## tetragonal Gd3YAl20Co4 intermetallic [P4/mmm], (001) surface plane
ML-r2SCAN+rVV10 results
surface energy: 1.54 J/m²